Learned estimates of DFT results for known or invented materials (not calculations)

[ML-HSE06] a-Ta19.2Si12.8O56.4N11.6 (remark: a learned potential made the glass): estimated gap with tail states = 3.67 eV
[ML-r²SCAN+D3] a-SiTe (atomic ratio Si:Te = 21:79) (remark: a learned potential made the glass): estimated gap without tail states = 1.15 eV
[ML-HSE06] a-Si29.3Sc4.6La2.3Al1.9O42.8N19.2 (remark: a learned potential made the glass): estimated gap with tail states = 4.40 eV
[ML-r²SCAN+D3] a-AlGeSe (atomic ratio Al:Ge:Se = 12:48:40) (remark: a learned potential made the glass): estimated gap without tail states = 1.48 eV
[ML-HSE06] a-Si31.7Ta4.7O40N23.5 (remark: a learned potential made the glass): estimated gap with tail states = 3.36 eV
[ML-r²SCAN+D3] a-GaGeAsSb (atomic ratio Ga:Ge:As:Sb = 5:4:84:7) (remark: a learned potential made the glass): estimated gap without tail states = 1.34 eV
[ML-r2SCAN] a-Si15.5Sr14Ta9.3O47.1N14.1 (remark: a learned potential made the glass): estimated gap with tail states = 3.06 eV
[ML-HSE06] a-Si21.2Sr9.2Ta6.2O55.8N7.6 (remark: a learned potential made the glass): estimated gap with tail states = 4.34 eV
[ML-r²SCAN+D3] a-GaTeS (atomic ratio Ga:Te:S = 13:75:12) (remark: a learned potential made the glass): estimated gap without tail states = 0.93 eV
[ML-HSE06] amorphous Sb93Ta7 oxide (remark: a learned potential made the glass): estimated gap with tail states = 3.48 eV
[ML-r2SCAN] a-Si21.9Al16.5O47.4N14.2 (remark: a learned potential made the glass): estimated gap with tail states = 3.72 eV
[ML-r²SCAN+D3] amorphous As45Sb31Se24 (remark: a learned potential made the glass): estimated gap without tail states = 1.17 eV
[ML-r2SCAN] a-Si25.2Ti7.5Sc4.9O41.8N20.6 (remark: a learned potential made the glass): estimated gap with tail states = 2.11 eV
[ML-r2SCAN] amorphous Al45Mg36Sb19 oxide (remark: a learned potential made the glass): estimated gap with tail states = 3.31 eV
[ML-r²SCAN+D3] a-GaGeTeS (atomic ratio Ga:Ge:Te:S = 19:9:23:49) (remark: a learned potential made the glass): estimated gap without tail states = 1.38 eV
[ML-r²SCAN+D3] amorphous S27P11Se62 (remark: a learned potential made the glass): estimated gap without tail states = 1.80 eV